## BaZn2Sb2 (Pnma), Sb and Zn on each other's sites, charge: 0
ML-r²SCAN+rVV10 results
energy to exchange two nearby atoms: 2.36 eV

## amorphous Al0.86La0.14O0.947N0.368
ML-r²SCAN results
remark: a learned potential made the glass
static dielectric constant: 11.9

## amorphous 52.8HfO2-22.7La2O3-24.5ZrO2 (mol%)
ML-r²SCAN+rVV10 results
remark: a learned potential made the glass
density: 7.38 g/cm³

## amorphous Si83Zr17 oxynitride with 10% N
ML-r²SCAN+rVV10 results
remark: a learned potential made the glass
Young's modulus: 81 GPa